# Estimates from a network trained on simulations for known or invented materials

With ML-r²SCAN, we obtain for Y2Bi2In in P4/mbm an interband ε2 (2 eV) of 20.2.
With ML-r²SCAN, we obtain for ZrCo4Ga in F-43m an interband ε2 (2 eV) of 26.0.
Calculations on Rh3Al7 in Im-3m with ML-r²SCAN yield an interband ε2 (2 eV) of 9.5.
Calculations on Nb4ON3 in I4/mmm with ML-r²SCAN yield an interband ε2 (2 eV) of 14.9.
Calculations on Sr3Al4Ge4 in C2/m with ML-r²SCAN yield an interband ε2 (2 eV) of 16.6.
With ML-r²SCAN, we obtain for LaAgAl2W in I4mm an interband ε2 (2 eV) of 20.6.
With ML-r²SCAN, we obtain for ZrZn12In5Ir in P21/c an interband ε2 (2 eV) of 31.6.
Calculations on ThZn3P3 in P63/mmc with ML-r²SCAN yield an interband ε2 (2 eV) of 5.02.